Estimated by a model fitted to DFT

| compound | space group | case | functional | remark | charge-state transition level (5+/4+) referenced to the VBM [eV] |
|---|---|---|---|---|---|
| monoclinic HfO2 | P21/c | hafnium–potassium complex (Hf_i–K_i) | ML-predicted HSE | shallow levels aren't counted | 3.23 |